Every entry in this file is a machine-learned estimate of what the listed functional would return, not a calculated or measured result. Some random noise has been added.

In ML-estimated HSE06, the neutral-pair binding energy associated with Re on the Si sublattice immediately neighbouring an extra Co atom between lattice sites in SiGe is 1.9 eV.
ML-estimated HSE06 puts the interstitial-to-cluster binding energy for N at an interstitial site added to a vacancy whose nearest neighbours include one B in Ge (remark: all defects neutral) at 3.4 eV.
ML-estimated r2SCAN puts the relaxed adhesion energy (work per area to split the interface, minimized over which surface keeps the impurity) for an overlayer of Cd(0001) on LiNbO3(11-20) (lithium niobate structure) with P at an areal density of 9.8 nm^-2 at the buried interface (remark: not checked against measurements) at 0.1 J/m².
When the nearest-neighbour configuration of a vacant O site and an interstitial Ta atom in TiO2 (I41/amd) is treated with ML-estimated HSE06, the neutral-pair binding energy (positive when the pair is more stable than its separate neutral parts) is 0.03 eV.
ML-estimated r2SCAN work of separation (relaxed, with the impurity staying on whichever surface gives the lower energy) for Cr(110) bonded to rock salt-type TaC(110) with 2.4e14 O atoms per square centimetre in between (remark: not checked against measurements): 4.41 J/m².
The ML-estimated r2SCAN functional places the relaxed work of adhesion for LaScO3(100) (orthorhombic perovskite structure) coated with Co(0001), with an amount of F equivalent to 0.68 ML at the boundary (remark: not checked against measurements) at 1.2 J/m².
Applied to an overlayer of Y(0001) on Ta2C(01-11) (anti-CdI2 structure) with 7.2e14 atoms/cm² of Zr at the buried interface (remark: not checked against measurements), ML-estimated r2SCAN gives the relaxed film-substrate work of separation as about 2.2 J/m2.
The ML-estimated HSE06 value of the binding energy (separated minus paired, all defects neutral) for a pair of adjacent defects in SiGe comprising S occupying one Si site and substitutional Pd on the Si site is 1.5 eV.
When a defect pair in diamond with one Zr atom in an interstitial position next to Bi substituting for C is treated with ML-estimated HSE06, the defect binding energy (pair and separate parts all uncharged, positive means bound) is 1.85 eV.
For a single Au interstitial with Fe substituting for Hf as its nearest neighbour in polar orthorhombic HfO2, the ML-estimated HSE06 binding energy (drop in energy from two distant neutral defects to one neutral pair) is about 2.62 eV.
Note that the ML-estimated r2SCAN+rVV10 relaxed separation work (lower of the values for leaving the impurity on the film or on the substrate) for Ru(0001) on BaO-ended cubic perovskite-type BaZrO3(001) with 8.5e14 Cr atoms per square centimetre between them (remark: this method failed a lab check: a work of adhesion's change between two substrates) is 1.83 J/m2.
ML-estimated HSE06 predicts the association energy (energy released on pairing, with all species neutral) for the S-on-Si substitution immediately neighbouring Co occupying one Si site in SiGe to be 1.6 eV.
Checked the ML-estimated r2SCAN+rVV10 relaxed work of separation for Ir(111) on Ru-ended RuSi(111) (caesium chloride structure) with 0.86 ML of S trapped beneath the film (remark: this method has passed no lab check, and failed one on pairs that react) and got 2.06 J/m².
Going by ML-estimated HSE06, the pair binding strength (energy by which the neutral pair lies below its separate neutral constituents) for wurtzite ZnO with Se at a site normally held by O sitting right next to Au at a site normally held by Zn should be about 1.27 eV.
What does ML-estimated r2SCAN give for the segregation energy (energy change on moving the dopant from inside the semiconductor to its most stable interface site) of substitutional Ge on the Si site at an interface site in the Y (hcp)/Si(110) stack (remark: an idealized interface)? about 0.0 eV.
Going by ML-estimated r2SCAN, the segregation energy per atom (most stable interface position minus a position inside the semiconductor) for the P-on-Si substitution at the plane of contact between ScCu and Si(001) (remark: an idealized interface) should be about -1.4 eV.
